non-crystalline Zr11.9Hf9.5Ti8.8La3.7O66
functional: ML-r2SCAN+rVV10
remark: a learned potential made the glass
density: 6.35 g/cm³

monoclinic C3 Nb2 Ti2 (space group C2/m, #12)
functional: ML-DFT-r2SCAN
resistivity at 300 K: 24.3 μΩ cm

non-crystalline Ba5AlS4
functional: ML-r2SCAN+rVV10
remark: a learned potential made the glass
formation energy: -1.71 eV/atom

hexagonal Ga1 N1 (space group P63mc, #186), strontium substitutional on gallium
functional: ML-DFT-HSE06
remark: further charges may be stable
transition level above valence band (0/-1): 0.75 eV

Ca4Ta2O9 (space group P21/c), W on Ta's site
functional: ML-r2SCAN with HSE06 band edges
remark: further charges may be stable
transition level above valence band (0/-1): 4.62 eV

CoPd5Pt6 (space group C2/m)
functional: ML-DFT-r2SCAN
formation energy: -0.05 eV per atom

cubic Ba1 O6 Pt1 Ta1 Tl1 (space group F-43m, #216)
functional: ML-DFT-r2SCAN
mean lattice thermal conductivity with one isotope of each element at 300 K by the Boltzmann equation in r2SCAN: 4.8 W/(m K)

tetragonal Bi2 Sr1 Zn1 (space group I4/mmm, #139), (1 1 4)-oriented surface
functional: ML-DFT-r2SCAN
work function: 3.59 eV

CoSi2(110) [Fm-3m] with a TaAs(001) [I41md] overlayer
functional: ML-r2SCAN+rVV10
remark: this method failed a lab check
work of separation: 4.54 J/m²

monoclinic Ag2 O4 Rb1 (space group P21/m, #11)
functional: ML-DFT-r2SCAN
estimated band gap: 0.00 eV

amorphous SiO2/HfO2 gate stack with 75% V–25% Tb oxide dipole layer
functional: ML-DFT-r2SCAN
remark: a learned potential made the glass; this method failed a lab check; the HfO2 is largely crystalline
threshold shift: -0.222 V

triclinic Br6 Cs1 Fr1 Zr1 (space group P1, #1)
functional: ML-r2SCAN+rVV10
hole mass: 6.6 m_e

YGa on ZnO(10-10)
functional: ML-DFT-r2SCAN
interface energy: -3.06 J/m²

Ra2CeO4 (space group I4/mmm)
functional: ML-DFT-HSE06
estimated band gap: 4.07 eV

orthorhombic Br1 Cr1 Se3 (space group Pmna, #53)
functional: ML-r2SCAN+rVV10
mean lattice thermal conductivity with one isotope of each element at 300 K by the Boltzmann equation in r2SCAN: 2.95 W/(m K)

junction between Ga0.5In0.5As and Al0.75Ga0.25As0.3125Sb0.6875 on a (001) InP substrate
functional: ML-HSE06 with spin–orbit coupling
remark: this method failed a lab check
hole barrier from the first layer into the second: -0.28 eV

trigonal Ge2 Ta1 Te9 (space group P3m1, #156)
functional: ML-DFT-r2SCAN
estimated band gap: 0.00 eV

Na2Rh3In (space group R-3m), neutral Rh vacancy, Rh-rich
functional: ML-DFT-r2SCAN
formation energy: 0.80 eV

Fm-3m HfC(100) on Fm-3m PbSe(100)
functional: ML-r2SCAN+rVV10
remark: this method failed a lab check
work of separation: 0.87 J/m²

amorphous Sb14Te52S34
functional: ML-r2SCAN+rVV10
remark: a learned potential made the glass
density: 4.89 g/cm³

stack of two TaNi2Se3 monolayers
functional: ML-r2SCAN+rVV10
remark: this method failed a lab check
work of separation: 0.343 J/m²

tetragonal Ag3 Ge1 Hg2 Zn4 (space group I4mm, #107), (1 0 1)-oriented surface
functional: ML-r2SCAN+rVV10
work function: 4.42 eV

Mo3Ge/GaN(0001) stack
functional: ML-DFT-r2SCAN
interface energy: 1.82 J/m²

tetragonal In1 Pd1 Sb1 (space group P42/mmc, #131)
functional: ML-DFT-r2SCAN
formation energy: -0.39 eV per atom

monoclinic Hf2 O5 Sn1 (space group P21/c, #14)
functional: ML-r2SCAN+rVV10
bulk modulus: 82 GPa

junction between Sr0.5Pb0.5Zr0.75Ti0.25O3 and KTaO3 on a (001) KTaO3 substrate
functional: an ML model of a dielectric-dependent hybrid with spin–orbit coupling
remark: this method failed a lab check
electron barrier from the first layer into the second: -0.82 eV

junction between InP and Al0.125In0.875As on a (001) Al0.625Ga0.375Sb substrate
functional: ML-HSE06 with spin–orbit coupling
remark: this method failed a lab check
hole barrier from the first layer into the second: -0.20 eV

tetragonal Nb5 P1 Si3 (space group I4/mcm, #140)
functional: ML-DFT-r2SCAN
estimated band gap: 0.00 eV

non-crystalline Al21.2Sr8.4Ge8.4Sc2O60
functional: an ML model of a learned potential
density: 3.47 g/cm³

cubic La2 Mg7 N8 Zr1 (space group F-43m, #216)
functional: ML-r2SCAN, averaged at 300 K, over all directions
mean hole mass: 2.54 mₑ

tetragonal Cu2 Hg2 O5 (space group P4/mmm, #123)
functional: ML-r2SCAN+rVV10
estimated band gap: 0.00 eV

amorphous In29Te71
functional: ML-r2SCAN+rVV10
remark: a learned potential made the glass
density: 5.73 g/cm³